However they are worded, all statements below give machine-learned estimates of the named method's results, not calculations or measurements. Some random noise has been added.

Within the estimated DFT-r2SCAN approximation, the relaxed work of separation (cost per unit area of detaching the film, with the impurity on the more favourable face) for the Ni(111)-on-Ta-terminated TaN(0001) (tungsten carbide type) interface carrying F impurities at 1.2e15 cm⁻² (remark: not checked against measurements) takes the value about 0.00 J/m2.
Estimated DFT-r2SCAN puts the work of separation (relaxed, with the impurity staying on whichever surface gives the lower energy) for Ag(001)/rock salt-structured TiC(001) with Cr at a coverage of 0.22 ML between film and substrate (remark: not checked against measurements) at 1.2 J/m2.
The estimated DFT-r2SCAN number for the interfacial work of separation (both surfaces relaxed, impurity retained by the one that binds it more strongly) of Al$_3$Sc(111) deposited over S at 11.0 atoms per nm² on rutile-structured MgF$_2$(110) (remark: not checked against measurements) is about 0.3 J/m2.
We consider a film of CuAu(101) on SiC(11$\bar{2}$0) (4H type) with H at 0.44 monolayer coverage at the interface (remark: this method failed its lab check), for which the estimated r2SCAN+rVV10 relaxed interfacial work of separation is 1.5 J/m2.
System: Cd(0001)/ZrO$_2$(111) (baddeleyite type) with O at an areal density of 9.4 nm^-2 between film and substrate (remark: this method failed a lab check: a work of adhesion's change between two substrates); functional: estimated r2SCAN+rVV10; relaxed interfacial work of separation: about 1.0 J/m2.
The value we adopt for the estimated r2SCAN+rVV10 work of separation (relaxed separated slabs minus the joined interface, per unit area, with the impurity on its preferred side) of an interface holding O at 4.2 atoms per nm² between Ru(0001) and O-terminated delafossite-structured PdCoO$_2$(0001) (remark: this method has passed no lab check, and failed one on pairs that react) is 1.5 J/m2.
For reference, the estimated DFT-r2SCAN work of separation for HfO$_2$(111) (baddeleyite type) coated with Au(001), with 3.1e14 S atoms per square centimetre at the boundary (remark: not checked against measurements) is 0.22 J/m2.
If estimated r2SCAN+rVV10 is used for a film of In(101) on aluminium diboride-structured MgB$_2$(10$\bar{1}$1) with S at 11.9 atoms per nm² at the interface (remark: this method has passed no lab check, and failed one on pairs that react), the resulting work of adhesion (energy per area to part the interface into relaxed surfaces, leaving the impurity where the energy is lower) is 1.6 J/m2.
Modelling B-terminated aluminium diboride-structured TaB$_2$(0001) covered first with an amount of C equivalent to 1.43 ML and then with Tl(0001) (remark: not checked against measurements) with estimated DFT-r2SCAN, one finds that the work of separation (relaxed separated slabs minus the joined interface, per unit area, with the impurity on its preferred side) is about 0.4 J/m2.
When the Mg(0001)/B-terminated aluminium diboride-structured MgB$_2$(0001) boundary decorated with F at a coverage of 0.86 ML (remark: this method has passed no lab check, and failed one on pairs that react) is treated with estimated r2SCAN+rVV10, the relaxed film-substrate work of separation is 4.0 J/m2.
